Within an ML model of the study of a defect (r2SCAN, against HSE06's band edges), a S interstitial defect in eulytite (Bi₄Si₃O₁₂) (remark: further charges may be stable) is found to have a defect formation energy (DFE) with EF at the center of the band gap, under defect-favoring growth conditions of 3.07 eV. A H interstitial defect in NbTeI₃ (space group No. 13) was studied in an ML model of the study of a defect (r2SCAN+rVV10, against HSE06's band edges) (remark: further charges may be stable), where its defect formation energy (DFE) with EF at the center of the band gap, under defect-favoring growth conditions equals 1.63 eV. A Se-on-Si antisite defect in W₇SiSe₁₆ (space group No. 187) (in the growth that favours it most) was studied in ML-r2SCAN+rVV10 with HSE06 band edges (remark: further charges may be stable), where its formation energy (EF = Eg/2) equals 1.79 eV. Within ML-r2SCAN+rVV10 with HSE06 band edges, a N-for-Se substitution in ordered CdTe₀.₇₅Se₀.₂₅ (space group No. 160) (in the growth that favours it most) (remark: further charges may be stable) is found to have a formation energy (EF = Eg/2) of 2.84 eV.